However they are worded, all statements below give machine-learned estimates of the named method's results, not calculations or measurements. Some random noise has been added.

The entry for substitutional Be at the buried interface of ZrNi2Ga (relaxed from COD 1522464)-covered SiGe(001) (remark: an idealized interface) records the ML-predicted r2SCAN bulk-to-interface segregation energy as -1.41 eV.
This section concerns As at a site normally held by Si placed at the Sb (arsenic type)-on-Si(001) interface (remark: an idealized interface), whose interfacial segregation energy in ML-predicted r2SCAN is -0.6 eV.
What does ML-predicted r2SCAN give for the interfacial dopant segregation energy of the Ti_i defect sitting between the Cr3Ga film and the Si(001) surface (remark: an idealized interface)? -2.50 eV.
Entry for interstitial vanadium in the interfacial region of Ni2B (relaxed from COD 1511265)/Si(111) (remark: an idealized interface): ML-predicted r2SCAN bulk-to-interface segregation energy = -1.9 eV.
If you need the segregation energy per dopant atom for B on a host lattice site at the Si(110) face beneath a layer of HfZn2 (remark: an idealized interface), ML-predicted r2SCAN gives -0.7 eV.
[ML-predicted r2SCAN] The segregation energy per atom (most stable interface position minus a position inside the semiconductor) for In substituting for Si located at the Si(001)/ZrNi3 boundary (remark: an idealized interface) is about -1.52 eV.
